Estimated by a model fitted to DFT

When Na(110)/RuB2(210) (ruthenium diboride type) is calculated with ML-estimated r²SCAN+rVV10 (remark: this method has passed no lab check, and failed one on pairs that react), the work of separation W_sep is 1.76 J/m2.
When the YB12(100) [Fm-3m]/K2PtS2(011) [Immm] interface is calculated with ML-estimated r²SCAN+rVV10 (remark: this method failed a lab check: work of separation), the work of separation W_sep is 0.31 J/m2.
When the Rh(110) [Fm-3m]/SrHfO3(001) [Pnma] interface is calculated with ML-estimated r²SCAN+rVV10 (remark: this method failed a lab check: work of separation), the work of separation W_sep is 1.71 J/m2.
When the MgF2(100) [P42/mnm]/CuCrO2(1-102) [R-3m] interface is calculated with ML-estimated r²SCAN+rVV10, the work of separation W_sep is 0.89 J/m2.
We ran ML-estimated r²SCAN+rVV10 on the Ti5Se4(110) [I4/m]/SrCl2(111) [Fm-3m] interface (remark: this method failed a lab check: work of separation) and found that its work of separation W_sep is 0.32 J/m2.
When the NbAs(001) [I41md]/Ca2GeO4(100) [Pnma] interface is calculated with ML-estimated r²SCAN+rVV10 (remark: this method failed a lab check: work of separation), the work of separation W_sep is 1.51 J/m2.
We ran ML-estimated r²SCAN+rVV10 on Pm-3m TmAu(110) on C2/m Ga2O3(100) (remark: this method failed a lab check: work of separation) and found that its work of separation W_sep is 1.59 J/m2.
When the Sr2Ru3O10(100) [C2/m]/SrCl2(111) [Fm-3m] interface is calculated with ML-estimated r²SCAN+rVV10 (remark: this method failed a lab check: work of separation), the work of separation W_sep is 0.31 J/m2.
We ran ML-estimated r²SCAN+rVV10 on the NdPt2(100) [Fd-3m]/SrO2(001) [I4/mmm] interface (remark: this method failed a lab check: work of separation) and found that its work of separation W_sep is 1.94 J/m2.
We ran ML-estimated r²SCAN+rVV10 on the Sr3SnO(100) [Pm-3m]/YB4(001) [P4/mbm] interface and found that its work of separation W_sep is 4.03 J/m2.
We ran ML-estimated r²SCAN+rVV10 on Fm-3m ZrB12(111) on Pnma MoO3(100) (remark: this method failed a lab check: work of separation) and found that its work of separation W_sep is 1.73 J/m2.
We ran ML-estimated r²SCAN+rVV10 on In(101)/HfGeO4(112) (scheelite type) (remark: this method failed a lab check: a work of adhesion's change between two substrates) and found that its work of separation W_sep is 1.22 J/m2.
We ran ML-estimated r²SCAN+rVV10 on the Ti2C(100) [Fd-3m]/Pt(110) [Fm-3m] interface and found that its work of separation W_sep is 4.69 J/m2.
We ran ML-estimated r²SCAN+rVV10 on Pmmn Cu3Sn(100) on Pm-3m NbRh3(110) and found that its work of separation W_sep is 3.44 J/m2.
When the W(111) [Im-3m]/Ir2P(111) [Fm-3m] interface is calculated with ML-estimated r²SCAN+rVV10, the work of separation W_sep is 4.49 J/m2.
When the HfH2(101) [I4/mmm]/Co2MnAl(100) [Fm-3m] interface is calculated with ML-estimated r²SCAN+rVV10, the work of separation W_sep is 3.38 J/m2.